ML estimates for known or invented materials (not calculations).

SnGe12Pb3I32(101) (space group Cc), from the bulk band edges
functional: ML-r2SCAN+rVV10
ionization energy: 5.89 eV

ordered CsNb0.5Ta0.5O3(010) (space group Pnn2), from the bulk band edges
functional: ML-HSE06
ionization energy: 4.71 eV

Dy2Ti2O7(111) (space group C2/m), from the bulk band edges
functional: ML-HSE06
remark: 4f levels left out
ionization energy: 7.34 eV

CsTmCdTe3(021) (space group Cmcm), from the bulk band edges
functional: ML-HSE06
remark: 4f levels left out
ionization energy: 4.63 eV

CaSb2S4(110) (space group Pnma), from the bulk band edges
functional: ML-r2SCAN+rVV10
ionization energy: 5.55 eV

Sr2Te2PdS2(310) (space group Pna21), from the bulk band edges
functional: ML-HSE06
ionization energy: 4.90 eV

GaP2(001) (space group P41212), from the bulk band edges
functional: ML-r2SCAN
ionization energy: 5.33 eV

KHSO4(001) (space group P21/c), from the bulk band edges
functional: ML-HSE06
ionization energy: 8.24 eV

MgHgSeS (space group R3m), (01-12) surface, from the bulk band edges
functional: ML-HSE06
ionization energy: 5.93 eV

Ho2CuB4O10(100) (space group P21/c), from the bulk band edges
functional: ML-HSE06
remark: 4f levels left out
ionization energy: 7.91 eV

Al2InAs2P(100) (space group Fdd2), from the bulk band edges
functional: ML-r2SCAN+rVV10
ionization energy: 5.56 eV

YHoNbVO8 (space group P1), (11-1) surface, from the bulk band edges
functional: ML-HSE06
remark: 4f levels left out
ionization energy: 8.12 eV